At the ML-HSE06 level, Rb2Mo3O9(TeO3) in R3 shows a predicted band gap of 3.62 eV.

At the ML-HSE06 level, orthorhombic CoPuS₄ in Cmmm shows a predicted band gap of 0.00 eV.

At the ML-HSE06 level, Rb(NH3)2I in C2/c shows a predicted band gap of 4.82 eV.

At the ML-HSE06 level, SrBa(AsO$_{4}$)$_{2}$ in C2/m shows a predicted band gap of 4.65 eV.

According to ML-HSE06, LiCdZnGaO$_{4}$ in Pc has a predicted band gap of 3.04 eV.

At the ML-DD-r2SCANH with spin-orbit coupling level, ZrTiRh2Bi2 in Pm shows a predicted band gap of 1.01 eV.

At the ML model of an optimally tuned hybrid with spin-orbit coupling level, AsNbO$_{4}$ in P2$_{1}$/c shows a predicted band gap of 4.29 eV.

According to ML-HSE06, Sr$_{2}$ThSi$_{2}$O$_{8}$ in R-3m has a predicted band gap of 6.20 eV.

According to ML-HSE06, Ti$_{2}$MoO$_{4}$(PO$_{4}$)$_{2}$ in Pbcn has a predicted band gap of 4.14 eV.

At the ML-HSE06 level, Cr11Ru4 in P42/mnm shows a predicted band gap of 0.00 eV.

At the ML-DD-r2SCANH with spin-orbit coupling level, tetragonal CdCsInTe₄Zn in I4̄ shows a predicted band gap of 2.02 eV.

According to ML-HSE06, Na$_{2}$CdTe$_{3}$O$_{8}$Cl$_{2}$ in P2/c has a predicted band gap of 4.08 eV.

According to ML-HSE06, Rb2AgRuBr6 in C2/m has a predicted band gap of 1.60 eV.

At the ML-HSE06 level, MoO2I in Cmcm shows a predicted band gap of 0.06 eV.

According to ML-HSE06, C$_{18}$H$_{20}$N$_{4}$O$_{8}$ in P-1 has a predicted band gap of 3.41 eV.

At the ML-HSE06 level, Ca$_{3}$P$_{2}$ in Ia-3 shows a predicted band gap of 2.38 eV.

At the ML-HSE06 level, La$_{2}$SnBr$_{8}$ in C2/m shows a predicted band gap of 3.30 eV.

According to ML-HSE06, Mn$_{2}$AsSe$_{3}$ in P2$_{1}$/m has a predicted band gap of 0.00 eV.

At the ML-HSE06 level, Ga$_{4}$(As$_{2}$O$_{7}$)$_{3}$ in P2$_{1}$2$_{1}$2 shows a predicted band gap of 4.40 eV.

According to ML-HSE06, YLuTa$_{2}$Al$_{4}$O$_{14}$ in Cm has a predicted band gap of 5.45 eV.

According to ML-HSE06+D3, CsMgGaAs$_{2}$ in I-4m2 has a predicted band gap of 1.17 eV.

At the ML-G0W0 with spin-orbit coupling level, ZnAs$_{2}$ in I4$_{1}$22 shows a predicted band gap of 1.03 eV.

According to ML-HSE06, B$_{2}$TeBr$_{6}$ in P2$_{1}$ has a predicted band gap of 2.58 eV.

According to ML-HSE06, C$_{12}$H$_{16}$O$_{5}$ in P-1 has a predicted band gap of 4.54 eV.